Estimates, from a fitted model

Each compound, then its ML-estimated static dielectric constant
CaGeSnO<sub>5</sub> 15
LiZnSbO<sub>4</sub> 10
NaSrVO4 (space group Cmcm) 10
Ba0.77Ca0.23ZrO3 52
TiYbNbO<sub>6</sub> 27
NaLiY<sub>4</sub>S<sub>5</sub>O<sub>6</sub> 12
SrLaBiO<sub>4</sub> 38
Ba<sub>4</sub>GdB<sub>3</sub>O<sub>10</sub> 12
Cu<sub>3</sub>Bi<sub>6</sub>TeO<sub>14</sub> 24
SiH4 2.8
YGdO<sub>3</sub> 20
Fe2Te3H6O12 12
MgNb<sub>2</sub>S<sub>6</sub> 27
K3GaO3 8
Cs<sub>0.1</sub>K<sub>1.9</sub>PtBr<sub>4</sub> 5.5
Bi<sub>2</sub>Pb<sub>4</sub>SO<sub>10</sub> 33
BaMg2As2O8 10
NaRuBr<sub>4</sub> 6.4
SrB<sub>2</sub>H<sub>2</sub>Ir<sub>4</sub>O<sub>13</sub> 11
Ca<sub>3</sub>MgNb<sub>2</sub>O<sub>9</sub> 27
HoScSe<sub>3</sub> (space group Pnma) 21
SrMo<sub>2</sub>PbO<sub>6</sub> 31
TiSiO<sub>4</sub> 12
SrTaPO<sub>2</sub> 42
Ba<sub>0.92</sub>Sr<sub>0.08</sub>TiS<sub>3</sub> 55
Na<sub>1.9</sub>Ag<sub>0.1</sub>MoO<sub>4</sub> 6.5
SrBrI 9
K3YP2O8 9
SBr<sub>4</sub> 5.6
Ba<sub>4</sub>YYb<sub>3</sub>O<sub>10</sub> 21
SmZrTaO6 30
LaSc<sub>3</sub>Lu<sub>4</sub>O<sub>12</sub> 24